Every entry in this file is a machine-learned estimate of what the listed functional would return, not a calculated or measured result. Some random noise has been added.

The binding energy (positive if they attract) (between neutral defects) for a pair made of interstitial titanium and an interstitial tantalum atom (Ti_i–Ta_i) in anatase O2Ti, according to surrogate HSE06, is -0.65 eV.
Based on surrogate HSE06, the binding energy (positive if they attract) (between neutral defects) for the Mn interstitial complexed with a Pd atom occupying a Ga lattice site (Mn_i–Pd_Ga) in beta-Ga2O3 (C2/m) is estimated at about 1.50 eV.
For a system consisting of a vanadium interstitial defect paired with a Ca-for-Al substitution in θ-Al2O3 (C2/m), the surrogate HSE06 binding energy (positive if they attract) (between neutral defects) is 6.19 eV.
For Ba<sub>B</sub>–Cr<sub>i</sub> in c-boron nitride, the binding energy (positive if they attract) (between neutral defects) at the surrogate HSE06 level of theory is 5.7 eV.
This section concerns the O$_\text{i}$-Cr$_\text{W}$ complex in 2H-WSe$_{2}$ (P6$_{3}$/mmc), whose complex binding energy for neutral defects (energy released on pairing) in surrogate HSE06 is 0.3 eV.
Method: surrogate HSE06; property: association energy for neutral defects (positive = bound); structure: the Cu interstitial paired with the Ta interstitial in ZnSe; value: 0.8 eV.
Next is the 1NN complex of Ba substituting for W with an extra Au atom on the monolayer in 1L-WS2 (remark: all defects neutral), where surrogate HSE06 puts the defect-defect binding energy at 1.5 eV.
With the surrogate HSE06 functional, the association energy for neutral pair from neutral constituents (energy cost of separating the pair) for a pair made of an aluminum-for-gallium substitution and a sulfur-for-oxygen substitution (AlGa–SO) in monoclinic InGaZnO4 (P2/m, monoclinic, long-range-ordered alloy) works out to about 0.3 eV.
The predicted E_bind for neutral pair from neutral constituents (energy cost of separating the pair) for F on O's site next to interstitial Pd in ceria (CeO2) (Fm-3m), using surrogate HSE06, is 0.5 eV.
